Estimates, from a fitted model

For each compound: ML-estimated electronic dielectric constant; ML-estimated volume per atom [Å³]; ML-estimated bulk modulus [GPa]; ML-estimated T_m [K]; ML-estimated thermal conductivity κ [W/(cm K)]
Zn₃SeS₂ = 5.4 20.7 74 1790 0.080
TeO₁.₂Se₀.₈ = 7.8 20.3 30.0 730 0.0191
C3N = 4.2 11.20 40.2 1065 0.364
Ba₂CuF₂O₂ = 4.1 16.36 78 1475 0.0300
Ru₀.₇Ti₀.₃O₂ = 12 10.54 243 1734 0.119
SnBr = 7.9 32.2 20.0 522 0.0086
ScAgSe2 [I-42d] = 9 22.3 61 1345 0.0104
BN0.8C0.2 = 4.7 6.67 325 1984 1.59